Machine-learning estimates for materials that may not exist (not simulated directly):

Formula & Space group & Functional & Result \\
\hline
AlScBa4 & P4/mmm & ML-r²SCAN+rVV10 & elastic constant (C11) 27 GPa \\
Al2Rh4Y2La & C2/m & ML-r²SCAN & width of hyperbolic range 0.000 eV \\
NiIrYGe2 & P4/nmm & ML-r²SCAN & states at Fermi level 0.321 per eV per atom \\
TlRuAcH6 & P3m1 & ML-r²SCAN & cohesive energy 3.19 eV/atom \\
Rh3Os7Ni3Cr3 & P4mm & ML-r²SCAN & elastic constant (C44) 203.4 GPa \\
InPdNb2O6 & P2_1/c & ML-r²SCAN & volume 12.6 Å³ per atom \\
Rh3K3P2 & R-3m & ML-r²SCAN & elastic constant (C44) 10.4 GPa \\
TbKS2 & R-3m & ML-r²SCAN+rVV10 & distance to the next valence band 0.000 eV \\